Learned estimates of DFT results:

| Crystal | Functional | Remark | Result |
|---|---|---|---|
| interface of Sr0.5Pb0.5TiO3 with BiAl0.75Ga0.25O3, strained to NdScO3 (001) | an ML model of a dielectric-dependent hybrid+SOC | this method failed a lab check | band offset CBM(BiAl0.75Ga0.25O3) − CBM(Sr0.5Pb0.5TiO3) -0.07 eV |
| KTa0.5Sb0.5O3/BaSn0.25Ti0.75O3 on NaTa0.25Nb0.75O3(001) | an ML model of a dielectric-dependent hybrid+SOC | this method failed a lab check | band offset CBM(BaSn0.25Ti0.75O3) − CBM(KTa0.5Sb0.5O3) -1.32 eV |
| interface of PbTiO3 with LaGa0.5Sc0.5O3, strained to PbSnO3 (001) | an ML model of a dielectric-dependent hybrid+SOC | this method failed a lab check | band offset CBM(LaGa0.5Sc0.5O3) − CBM(PbTiO3) 2.98 eV |
| interface of Sr0.5Pb0.5ZrO3 with Ba0.5Ca0.5Hf0.75Ti0.25O3, strained to PrScO3 (001) | an ML model of a dielectric-dependent hybrid+SOC | this method failed a lab check | band offset CBM(Ba0.5Ca0.5Hf0.75Ti0.25O3) − CBM(Sr0.5Pb0.5ZrO3) -0.74 eV |
| K0.5Na0.5TaO3/PbTiO3 on NaSbO3(001) | an ML model of a dielectric-dependent hybrid+SOC | this method failed a lab check | band offset CBM(PbTiO3) − CBM(K0.5Na0.5TaO3) -0.23 eV |
| interface of β-Al0.75In0.25GaO3 with β-(Al0.75Ga0.25)2O3, strained to β-Al0.25Ga1.75O3 (001) | an ML model of a dielectric-dependent hybrid+SOC | this method failed a lab check | band offset CBM(β-Al1.5Ga0.5O3) − CBM(β-Al0.75In0.25GaO3) 0.86 eV |
| interface of Ba0.5Pb0.5TiO3 with SrHf0.25Ti0.75O3, strained to GdScO3 (001) | an ML model of a dielectric-dependent hybrid+SOC | this method failed a lab check | band offset CBM(SrHf0.25Ti0.75O3) − CBM(Ba0.5Pb0.5TiO3) 0.23 eV |
| interface of KTaO3 with AgTa0.25Sb0.75O3, strained to Ba0.5Ca0.5Sn0.75Ti0.25O3 (001) | an ML model of a dielectric-dependent hybrid+SOC | this method failed a lab check | band offset CBM(AgTa0.25Sb0.75O3) − CBM(KTaO3) -1.10 eV |
| KTaO3/BaSnO3 on Ba0.5Pb0.5Sn0.5Ti0.5O3(001) | an ML model of a dielectric-dependent hybrid+SOC | this method failed a lab check | band offset CBM(BaSnO3) − CBM(KTaO3) -0.69 eV |
| interface of β-Al0.5In0.5GaO3 with β-(Al0.625Ga0.375)2O3, strained to β-AlIn0.25Ga0.75O3 (−201) | an ML model of a dielectric-dependent hybrid+SOC | this method failed a lab check | band offset CBM(β-Al1.25Ga0.75O3) − CBM(β-Al0.5In0.5GaO3) 0.95 eV |
| CaZr0.5Hf0.5O3/NaNbO3 on PbTiO3(001) | an ML model of a dielectric-dependent hybrid+SOC | this method failed a lab check | band offset CBM(NaNbO3) − CBM(CaZr0.5Hf0.5O3) -2.77 eV |
| interface of Sr0.5Ca0.5SnO3 with YScO3, strained to K0.5Na0.5TaO3 (001) | an ML model of a dielectric-dependent hybrid+SOC | this method failed a lab check | band offset CBM(YScO3) − CBM(Sr0.5Ca0.5SnO3) 2.76 eV |
| interface of β-(Al0.625Ga0.375)2O3 with β-Al0.5In0.25Ga1.25O3, strained to β-Al0.75Ga1.25O3 (−201) | an ML model of a dielectric-dependent hybrid+SOC | this method failed a lab check | band offset CBM(β-Al0.5In0.25Ga1.25O3) − CBM(β-Al1.25Ga0.75O3) -0.84 eV |
| interface of CaSnO3 with PbZrO3, strained to SrTiO3 (001) | an ML model of a dielectric-dependent hybrid+SOC | this method failed a lab check | band offset CBM(PbZrO3) − CBM(CaSnO3) -0.29 eV |
| BaZr0.75Hf0.25O3/NaTaO3 on BaZr0.75Hf0.25O3(001) | an ML model of a dielectric-dependent hybrid+SOC | this method failed a lab check | band offset CBM(NaTaO3) − CBM(BaZr0.75Hf0.25O3) -1.29 eV |
| interface of BaSnO3 with PbHf0.25Ti0.75O3, strained to SrTiO3 (001) | an ML model of a dielectric-dependent hybrid+SOC | this method failed a lab check | band offset CBM(PbHf0.25Ti0.75O3) − CBM(BaSnO3) 0.36 eV |